Estimated by a model fitted to DFT

- P-3m1 MgO2H2(0001) on Cmcm KCuO2(110): estimated r2SCAN+rVV10 ideal work of separation 0.51 J/m2
- rhodium silicide (110)/potassium zinc fluoride (110): estimated r2SCAN+rVV10 (remark: this method failed a lab check: work of separation) ideal work of separation 0.57 J/m2
- cobalt monosilicide (111)/scandium oxysulfide (0001): estimated r2SCAN+rVV10 (remark: this method failed a lab check: work of separation) ideal work of separation 2.01 J/m2
- dimolybdenum carbide (010)/niobium monoboride (010): estimated r2SCAN+rVV10 ideal work of separation 4.9 J/m2
- LaNi2(110)/platinum(100): estimated r2SCAN+rVV10 ideal work of separation 4.45 J/m2
- rhombohedral lanthanum aluminate (10-14)/beryllium selenide (110): estimated r2SCAN+rVV10 ideal work of separation 1.88 J/m2
- Fm-3m Li2Te(111) on F-43m BeTe(110): estimated r2SCAN+rVV10 ideal work of separation 0.27 J/m2
- zirconium(10-11)/La2Pd2O5(100): estimated r2SCAN+rVV10 (remark: this method failed a lab check: work of separation) ideal work of separation 3.45 J/m2